Every entry in this file is a machine-learned estimate of what the listed functional would return, not a calculated or measured result. Some random noise has been added.

Estimated neutral binding energy (referenced to the two isolated neutral defects, positive if pairing is favoured) for O on the F sublattice as a nearest neighbour of Sb substituting for F in fluorite CaF2 (ML-estimated HSE06): about 2.0 eV.
At the ML-estimated HSE06 level, the pair binding energy (neutral charge states, negative if unbound) for the Sc interstitial with the Al_Si substitutional defect as its nearest neighbour in SiGe (F-43m) is about 1.98 eV.
Within the ML-estimated HSE06 approximation, the pairwise binding energy for Ni at a site normally held by Si in the first coordination shell of N at an interstitial site in Si (Fd-3m) (remark: all defects neutral) takes the value about 1.15 eV.
As for Ag(001) on molybdenum disilicide-type WSi2(001) with an amount of Zr equivalent to 3/4 ML where the two meet (remark: not checked against measurements), the separation energy per unit area (after relaxation, impurity kept on the side that minimizes the energy) with ML-estimated r2SCAN comes out at about 2.5 J/m2.
Method: ML-estimated r2SCAN; property: dopant segregation energy; structure: In on the Si sublattice at the V3B2 (relaxed from COD 1510850)/Si(001) interface (remark: an idealized interface); value: -1.8 eV.
This section concerns an interstitial Fe atom at an interface site in the amorphous Ta0.7Ga0.3O2.2/Si(001) stack (remark: an idealized interface; a learned potential made the glass), whose best-site segregation energy (interface minus semiconductor interior) in ML-estimated r2SCAN is -0.09 eV.
With ML-estimated HSE06, the interstitial binding energy (relative to the existing neutral cluster and a distant neutral interstitial, positive if bound) for the vacancy-dopant cluster TeV in Ge (Fd-3m) with one Cu atom in an interstitial position attached is 2.9 eV.
